Estimates, from a fitted model

Each compound, then its ML-estimated band gap [eV]
CsErGeSe4 | 2.2
KAg$_{2}$Sb$_{0.95}$P$_{0.05}$S$_{4}$ | 2.2
AlAgF$_{2}$Se$_{6}$ | 2.0
GaSbSe0.3 | 0.73
In$_{0.847}$B$_{0.153}$N | 1.4
I0.08P1.92Se5 | 2.1
BiOI$_{0.95}$Br$_{0.05}$ [P4/nmm] | 1.7
CsInI3 | 1.8